Estimates for ideal, clean interfaces

- trigonal La2O3 (0001)/trigonal SrGeTeO6 (0001): ML-estimated r2SCAN+rVV10 W_sep 0.87 J/m^2
- R-3 Te4O9(0001) on Pnma BaSi2O5(100): ML-estimated r2SCAN+rVV10 W_sep 0.6 J/m^2
- rhombohedral LaAlO3 (11-20)/tetragonal ZrO2 (001): ML-estimated r2SCAN+rVV10 W_sep 1.63 J/m^2
- Cmc21 Ca3Ti2O7(100) on Pm-3m ScF3(110): ML-estimated r2SCAN+rVV10 W_sep 0.89 J/m^2
- Pm-3m ZrIr3(100) on Cmcm CaAg(010): ML-estimated r2SCAN+rVV10 W_sep 2.97 J/m^2
- I4/m Ga2Te5(100) on Fm-3m SrF2(111): ML-estimated r2SCAN+rVV10 W_sep 0.21 J/m^2
- hexagonal Tm (0001)/C15 NdMg2 (100): ML-estimated r2SCAN+rVV10 W_sep 2.14 J/m^2
- cubic SrTe (100)/orthorhombic RuSb2 (010): ML-estimated r2SCAN+rVV10 W_sep 0.41 J/m^2